Values estimated by a neural network for possibly hypothetical materials (not calculations)

Ni6AlGe in P4/mmm, (112) surface by ML-r2SCAN → energy of adsorption of H2O (r²SCAN meta-GGA) -0.63 eV
(100) SnCuAsS4 surface in Imma, No. 74 by an ML model of the study of adsorption in HSE06 (starting from r2SCAN+rVV10's structures) → HSE06-calculated carbon adsorption energy ΔE_C 4.19 eV